Properties predicted by machine learning for possibly hypothetical materials (not first-principles results).

ML-HSE gives a CuS₃SrY(100) slab [Cmcm] (from the bulk band edges) an ionization potential of 4.98 eV.